Machine-learning estimates, not calculations

ML-r²SCAN+rVV10 gives monoclinic Pt₃Si(10-1) with a hexagonal Zr(10-11) overlayer an ideal work of separation of 4.66 J m-2.
ML-r²SCAN+rVV10 gives half-Heusler NdPdBi(110) with a rhombohedral LiPb(11-20) overlayer (remark: this method failed a lab check: work of separation) an ideal work of separation of 1.29 J m-2.
ML-r²SCAN+rVV10 predicts that tetragonal MnPd(110) with an orthorhombic NiGe(101) overlayer has an ideal work of separation of 2.93 J m-2.
ML-r²SCAN+rVV10 predicts that tetragonal W₂B(001) with a hexagonal Co(10-10) overlayer has an ideal work of separation of 5.48 J m-2.